Estimates from a network trained on simulations for materials that may not exist (not simulated directly)

K3LaSi3O9 in Pmn21
functional: ML-HSE
estimated band-gap energy: 6.12 eV

Ac$_{2}$GeS in R$\bar{3}$m, no. 166
functional: ML-HSE
estimated band-gap energy: 0.00 eV

K$_{4}$SiO$_{4}$ (tetrapotassium orthosilicate) in I4/m, no. 87
functional: ML-HSE
estimated band-gap energy: 4.48 eV

ZnMoF5 in I-4
functional: ML-HSE
estimated band-gap energy: 3.86 eV

C$_{14}$H$_{20}$N$_{2}$O$_{10}$ in P$\bar{1}$, no. 2
functional: ML-HSE
estimated band-gap energy: 4.20 eV

ScTi$_{2}$Al$_{3}$ in Imma, no. 74
functional: ML-HSE
estimated band-gap energy: 0.00 eV

C$_{12}$H$_{8}$B$_{2}$I$_{2}$ in C2/m, no. 12
functional: ML-HSE
estimated band-gap energy: 2.68 eV

KBaReF10 in P-1
functional: ML-HSE
estimated band-gap energy: 3.48 eV

MgMn$_{2}$Se$_{3}$ in Immm, no. 71
functional: ML-G0W0 with spin-orbit coupling
estimated band-gap energy: 2.38 eV

Ba$_{3}$ThRu$_{2}$O$_{9}$ in C2/c, no. 15
functional: ML-HSE
estimated band-gap energy: 1.71 eV

cubic perovskite cesium strontium trifluoride
functional: ML-HSE
estimated band-gap energy: 8.28 eV

TlLaNb$_{2}$Se$_{8}$ in Pnma, no. 62
functional: ML-HSE
estimated band-gap energy: 0.87 eV

RhScN2 in P21/c
functional: ML-HSE
estimated band-gap energy: 0.79 eV

Mg$_{2}$HgTe$_{3}$ in Cmc2$_{1}$, no. 36
functional: ML-HSE
estimated band-gap energy: 2.16 eV

Am$_{2}$Sn$_{2}$O$_{7}$ in Fd$\bar{3}$m, no. 227
functional: ML-HSE
estimated band-gap energy: 2.53 eV

K$_{2}$ZnH$_{4}$ (potassium tetrahydridozincate) in I4/mmm, no. 139
functional: ML-HSE
estimated band-gap energy: 4.21 eV

Gd$_{2}$TiO$_{5}$ in Pnma, no. 62
functional: ML-HSE
estimated band-gap energy: 5.15 eV

PdPtSe$_{2}$ in Pmmm, no. 47
functional: ML-GW (G0W0 from HSE06)
estimated band-gap energy: 0.63 eV

SmYCu$_{2}$Sb$_{2}$O$_{2}$ in Immm, no. 71
functional: ML-HSE
remark: 4f levels left out
estimated band-gap energy: 0.00 eV

LaCu$_{6}$Ge$_{2}$ in C2/m, no. 12
functional: ML-HSE
estimated band-gap energy: 0.00 eV

Pb$_{2}$Ni(PO$_{4}$)$_{2}$ in P2$_{1}$/c, no. 14
functional: ML-HSE
estimated band-gap energy: 4.96 eV

SbNb$_{2}$O$_{7}$F in Pmmn, no. 59
functional: ML-HSE
estimated band-gap energy: 3.68 eV

Ca2Mg3H2Si2O8 in P21/c
functional: ML-HSE
estimated band-gap energy: 6.24 eV

TiIBr$_{2}$ in P$\bar{1}$, no. 2
functional: ML-HSE
estimated band-gap energy: 2.31 eV